A fitted model's guesses for materials that may not exist (not calculations)

With ML-r²SCAN, we obtain for Ba3Ac6Sc2In4O21 (Pm) an electronic permittivity of 4.33.
With ML-HSE, we obtain for BaNb<sub>2</sub>O<sub>8</sub>Ti (No. 1) an electronic permittivity of 4.32.
With ML-r²SCAN, we obtain for Al<sub>8</sub>O<sub>16</sub>SrZn<sub>3</sub> (No. 186) an electronic permittivity by r2SCAN of 3.25.
Calculations on B3S3Cl3 (P63/m) with ML-r2SCANh yield an electronic permittivity of 3.16.
Calculations on Ag<sub>14</sub>As<sub>4</sub>Au<sub>14</sub>S<sub>6</sub>Se<sub>28</sub>Si<sub>7</sub> (No. 4) with ML-r²SCAN yield an electronic permittivity by r2SCAN of 9.0.
Calculations on K<sub>2</sub>Pd<sub>3</sub>Se<sub>4</sub> (No. 70) with ML-r²SCAN yield an electronic permittivity of 7.84.
Calculations on Al<sub>2</sub>Be<sub>3</sub>Cu<sub>2</sub>Mg<sub>3</sub>O<sub>10</sub> (No. 2) with ML-r2SCAN and HSE06 yield an electronic permittivity of 3.51.
Calculations on NiRh2SnO6 (R-3c) with ML-HSE yield an electronic permittivity of 5.97.
With ML-HSE, we obtain for Rb2UOCl5 (I4mm) an electronic permittivity of 2.72.
With ML-HSE, we obtain for O<sub>7</sub>Si<sub>2</sub>Sr<sub>2</sub>Zn (No. 9) an electronic permittivity of 2.76.
With ML-r²SCAN, we obtain for H<sub>7</sub>Sb<sub>2</sub>Si<sub>2</sub> (No. 2) an electronic permittivity of 4.54.
Calculations on BiK<sub>3</sub>O<sub>3</sub> (No. 198) with ML-r2SCAN and r2SCAN+rVV10 yield an electronic permittivity of 3.01.
Calculations on C<sub>2</sub>Mg<sub>2</sub>O<sub>12</sub>Si<sub>2</sub>Ti (No. 2) with ML-r²SCAN yield an electronic permittivity of 3.20.
Calculations on Mg9Cd3Bi24O44 (P-1) with ML-r²SCAN yield an electronic permittivity of 6.19.
With ML-HSE, we obtain for NiPdGa2O6 (R3) an electronic permittivity of 5.85.
Calculations on BeH<sub>4</sub>Ra (No. 40) with ML-r²SCAN yield an electronic permittivity by r2SCAN of 3.55.
With ML-r2SCAN+U and HSE06, we obtain for NiO<sub>3</sub>Te (No. 62) an electronic permittivity of 5.06.
With ML-r2SCANh, we obtain for FeB8SbAs11 (R3m) an electronic permittivity of 13.4.
With ML-HSE, we obtain for As<sub>2</sub>FeO<sub>7</sub>Sr (No. 14) an electronic permittivity of 3.02.
With ML-r²SCAN, we obtain for C<sub>3</sub>F<sub>8</sub>N<sub>6</sub>Ni<sub>7</sub> (No. 12) an electronic permittivity by r2SCAN of 3.59.
Calculations on O<sub>3</sub>Sr (No. 41) with ML-HSE yield an electronic permittivity of 2.67.
Calculations on Ba<sub>2</sub>C<sub>6</sub>MgN<sub>6</sub>Te<sub>6</sub> (No. 148) with ML-r²SCAN yield an electronic permittivity of 4.58.
With ML-HSE, we obtain for CoLaO<sub>3</sub> (No. 2) an electronic permittivity of 5.60.
Calculations on MnO<sub>4</sub>SnZn (No. 74) with ML-HSE yield an electronic permittivity of 3.84.